Crystal & Space group & Method & Result \\
\hline
(110) Hf surface & Im$\bar{3}$m & ML-RPBE & nitrogen adsorption energy calculated with the RPBE functional -2.86 eV \\
(001) HgSr$_3$ surface & P4$_2$/n & ML-RPBE & sulfur adsorption energy calculated with the RPBE functional -2.92 eV \\